Cu3Au(111) on YAlO3(001) (orthorhombic perovskite structure) / ML-r²SCAN+rVV10 with HSE06 band edges / n-type Schottky barrier 3.69 eV
Ni(111) on AlF3(10−10) (rhombohedral trifluoride structure) / ML-r²SCAN+rVV10 with HSE06 band edges / n-type Schottky barrier 2.62 eV
Re(0001) on Si2N2O(110) (sinoite structure) / ML-r²SCAN+rVV10 with HSE06 band edges / n-type Schottky barrier 4.09 eV
TiN(001)/LaOCl(001) interface / ML-r²SCAN+rVV10 with HSE06 band edges / n-type Schottky barrier 0.58 eV
AgMg(110)/MgAl₂O₄(001) interface / ML-r²SCAN+rVV10 with HSE06 band edges / n-type Schottky barrier 2.50 eV
Cr(110)/Ca-terminated CaSnO₃(010) interface / ML-r²SCAN+rVV10 with HSE06 band edges / n-type Schottky barrier 0.13 eV
Cd(0001)/HfSiO₄(100) interface / ML-r²SCAN+rVV10 with HSE06 band edges / n-type Schottky barrier 2.04 eV
Ir(111) on C(110) (diamond structure) / ML-r²SCAN+rVV10 with HSE06 band edges / n-type Schottky barrier 4.13 eV
CuAu(101)/LaAlO₃(10−10) interface / ML-r²SCAN+rVV10 with HSE06 band edges / n-type Schottky barrier 2.18 eV
Os(0001)/SnO2-terminated BaSnO₃(001) interface / ML-r²SCAN+rVV10 with HSE06 band edges / n-type Schottky barrier 0.02 eV
Hf(0001)/LiGaO₂(010) interface / ML-r²SCAN+rVV10 with HSE06 band edges / n-type Schottky barrier 0.73 eV
Ag(001)/Li-terminated LiAlO₂(101) interface / ML-r²SCAN+rVV10 with HSE06 band edges / n-type Schottky barrier 2.90 eV
TiAl(101)/B₂O₃(01−11) interface / ML-r²SCAN+rVV10 with HSE06 band edges / n-type Schottky barrier 3.05 eV
TiN(001)/Pb-terminated PbTiO₃(100) interface / ML-r²SCAN+rVV10 with HSE06 band edges / n-type Schottky barrier 0.48 eV
Ru(0001)/YF₃(001) interface / ML-r²SCAN+rVV10 with HSE06 band edges / n-type Schottky barrier 4.31 eV
Pd(001)/AlN(11−20) interface / ML-r²SCAN+rVV10 with HSE06 band edges / n-type Schottky barrier 3.46 eV
TiAl(101)/KMgF₃(110) interface / ML-r²SCAN+rVV10 with HSE06 band edges / n-type Schottky barrier 2.70 eV
La(001) on ZnAl2O4(001) (spinel structure) / ML-r²SCAN+rVV10 with HSE06 band edges / n-type Schottky barrier 1.22 eV
Co(0001) on SrHfO3(001) (orthorhombic perovskite structure) / ML-r²SCAN+rVV10 with HSE06 band edges / n-type Schottky barrier 1.97 eV
Ga(010)/Sr-terminated SrHfO₃(010) interface / ML-r²SCAN+rVV10 with HSE06 band edges / n-type Schottky barrier 2.04 eV
Fe(110)/NaTaO₃(001) interface / ML-r²SCAN+rVV10 with HSE06 band edges / n-type Schottky barrier 0.15 eV
Mo(110)/Sb₂O₃(100) interface / ML-r²SCAN+rVV10 with HSE06 band edges / n-type Schottky barrier 1.11 eV
TiAl(101)/ZrSiO₄(100) interface / ML-r²SCAN+rVV10 with HSE06 band edges / n-type Schottky barrier 1.66 eV
In(101)/LiAlO₂(100) interface / ML-r²SCAN+rVV10 with HSE06 band edges / n-type Schottky barrier 2.12 eV
Os(0001) on MgF2(100) (rutile structure) / ML-r²SCAN+rVV10 with HSE06 band edges / n-type Schottky barrier 3.25 eV
Pt(001)/BeAl₂O₄(100) interface / ML-r²SCAN+rVV10 with HSE06 band edges / n-type Schottky barrier 5.72 eV
Cu(001)/La-terminated La₂SiO₅(010) interface / ML-r²SCAN+rVV10 with HSE06 band edges / n-type Schottky barrier 2.33 eV
Nb(110) on LiNbO3(11−20) (lithium niobate structure) / ML-r²SCAN+rVV10 with HSE06 band edges / n-type Schottky barrier 0.76 eV
CuAu(101) on V2O5(001) (shcherbinaite structure) / ML-r²SCAN+rVV10 with HSE06 band edges / n-type Schottky barrier 0.52 eV
Cd(0001) on KBr(001) (rock salt structure) / ML-r²SCAN+rVV10 with HSE06 band edges / n-type Schottky barrier 2.37 eV
Cu₃Au(111)/La₂SiO₅(−101) interface / ML-r²SCAN+rVV10 with HSE06 band edges / n-type Schottky barrier 3.01 eV
CuPd(110)/Y₂Si₂O₇(110) interface / ML-r²SCAN+rVV10 with HSE06 band edges / n-type Schottky barrier 2.90 eV